A machine-learned model estimated all of the following values to approximate the stated functional; they are not calculations or measurements. Some random noise has been added.

Note that the estimated HSE06 complex binding energy (> 0 is attractive) for neutral pair from neutral constituents for Br on O's site next to F on O's site in β-Ga2O3 (C2/m) is -0.4 eV.
Estimated HSE06 | substitutional boron on the titanium site adjacent to substitutional zinc on the titanium site in rutile (TiO2) | binding energy (positive if they attract) (between neutral defects) | about -0.4 eV
If estimated HSE06 is used for a complex of Zn-site B and Ti at an interstitial site in zincblende zinc telluride, the resulting binding energy (positive if they attract) (between neutral defects) is 1.50 eV.
For the Cr_i–O_N center in hexagonal boron nitride, we find the estimated HSE06 association energy (neutral pair from neutral constituents, energy released on pairing) to be about 0.9 eV.
Our estimated HSE06 estimate of the pairing energy for neutral pair from neutral constituents (isolated defects minus complex) for Cu on Ga's site next to interstitial Cu in zinc-blende GaSb (F-43m) is 1.3 eV.
Turning to the W–P complex (W<sub>Ge</sub>–P<sub>O</sub>) in rutile GeO<sub>2</sub> (P4<sub>2</sub>/mnm), the estimated HSE06 E<sub>b</sub> for neutral pair from neutral constituents (> 0 is attractive) amounts to about 0.22 eV.
